* Ca4Y3AlGa4 (R-3): ML-r2SCAN ΔHf -0.46 eV/atom
* Na4Te3 (R-3m): ML-vdW-DF-cx ΔHf -0.75 eV/atom
* Ca6Hf4GaPdRu4N4 (P4/nmm): ML-r2SCAN ΔHf -1.00 eV/atom
* Sr4P2H4WO12 (Cm): ML-r2SCAN ΔHf -2.47 eV/atom